Surrogate-model predictions

Q: What does estimated r2SCAN+rVV10 give for I4/mcm CoSn2(100) on R-3c NdAlO3(0001) (remark: this method failed a lab check: work of separation)?
A: The W_sep is 0.62 J/m².

Task: estimate the estimated r2SCAN+rVV10 result for fcc Au (111)/pyrite-type CuS2 (110).
Answer: W_sep 0.88 J/m²

Q: What does estimated r2SCAN+rVV10 give for monoclinic Pt3Si (110)/tetragonal SnO2 (100) (remark: this method failed a lab check: work of separation)?
A: The W_sep is 1.83 J/m².

Task: estimate the estimated r2SCAN+rVV10 result for Ir(111) on Pd2Si(10−11) (Fe2P structure) (remark: this method has passed no lab check, and failed one on pairs that react).
Answer: W_sep 3.43 J/m²

Q: What does estimated r2SCAN+rVV10 give for Fm-3m HoTe(100) on R-3m Ca2PI(10-14) (remark: this method failed a lab check: work of separation)?
A: The W_sep is 0.94 J/m².

Q: What does estimated r2SCAN+rVV10 give for the Pd-terminated PdCoO2 (0001) (delafossite structure)/Be (0001) interface (remark: this method has passed no lab check, and failed one on pairs that react)?
A: The W_sep is 5.49 J/m².

Task: estimate the estimated r2SCAN+rVV10 result for the SrF2 (111) (fluorite structure)/AgMg (110) interface (remark: this method failed a lab check: a work of adhesion's change between two substrates).
Answer: W_sep 0.43 J/m²

Q: What does estimated r2SCAN+rVV10 give for cubic HfRu (100)/trigonal Se (10-10) (remark: this method failed a lab check: work of separation)?
A: The W_sep is 4.53 J/m².